crystal & space group & case & method & remark & result \\
\hline
Mg5Au4Bi & #123 & (210) surface plane & ML-DFT (r2SCAN) & - & workfunction 3.95 eV \\
amorphous Si60B40 at 2.428 g/cm³ & - & - & ML-r2SCAN+rVV10 & a learned potential made the glass & formation energy 0.31 eV/atom \\